monolayer h-BN/As(01-12) interface / ML-r²SCAN+rVV10 / unrelaxed W_sep: 0.29 J/m^2
monolayer SnO on Ir(110) / ML-r²SCAN+rVV10 / unrelaxed W_sep: 2.95 J/m^2
monolayer α-In2Se3 (octahedral In down)/Cu(100) interface / ML-r²SCAN+rVV10 / unrelaxed W_sep: 1.58 J/m^2
monolayer PdSe2/Hf(0001) interface / ML-r²SCAN+rVV10 / unrelaxed W_sep: 5.46 J/m^2
monolayer BiOI/Sb(01-12) interface / ML-r²SCAN+rVV10 / unrelaxed W_sep: 0.27 J/m^2
monolayer antimonene/TiSe2 interface / ML-r²SCAN+rVV10 / unrelaxed W_sep: 0.26 J/m^2
monolayer WSSe (S side down) on Cu3Au(111) / ML-r²SCAN+rVV10 / unrelaxed W_sep: 0.72 J/m^2
monolayer MoSe2/RhTe2 interface / ML-r²SCAN+rVV10 / unrelaxed W_sep: 0.33 J/m^2